Machine-learning estimates, not calculations

According to ML-estimated r2SCAN, Cl substituting N and migrating via a N vacancy carrying total charge +3 in wurtzite GaN has a diffusion barrier of 4.02 eV.
At the surrogate r2SCAN level, H in interstitial configuration with charge +1 in zinc-blende BAs shows a migration barrier of 0.61 eV.
According to estimated r2SCAN, Sn_Si bound to a nearest-neighbour Si vacancy, q = +2 in SiC (F-43m) (3C) has a diffusion barrier of 7.19 eV.
At the ML-predicted r2SCAN level, Mn(i) with charge +1 in Cu2O (cuprite) shows an energy barrier for diffusion (excluding formation) of 0.52 eV.